Surrogate-model predictions

We ran ML-estimated r²SCAN+rVV10 on a film of Al (001) on Ti2N (111) (remark: this method has passed no lab check, and failed one on pairs that react) and found that its work of separation is 2.83 J/m².
When cubic ScPt (110) deposited on hexagonal Zr (0001) is calculated with ML-estimated r²SCAN+rVV10, the work of separation is 3.08 J/m².
When cubic ScNi2 (111) deposited on cubic Li2Se (111) is calculated with ML-estimated r²SCAN+rVV10 (remark: this method failed a lab check: work of separation), the work of separation is 1.11 J/m².
We ran ML-estimated r²SCAN+rVV10 on tetragonal W5Si3 (110) deposited on cubic La (100) and found that its work of separation is 3.04 J/m².
When tetragonal Na2HgO2 (001) deposited on tetragonal BPO4 (100) is calculated with ML-estimated r²SCAN+rVV10, the work of separation is 0.3 J/m².
When P6/mmm VB2(10-12) on Fm-3m NdSe(100) is calculated with ML-estimated r²SCAN+rVV10, the work of separation is 2.36 J/m².
When Pm-3m VIr3(100) on P-3m1 Ti2O(0001) is calculated with ML-estimated r²SCAN+rVV10, the work of separation is 6.79 J/m².
We ran ML-estimated r²SCAN+rVV10 on cubic SrTiO3 (100) deposited on cubic KI (100) and found that its work of separation is 0.4 J/m².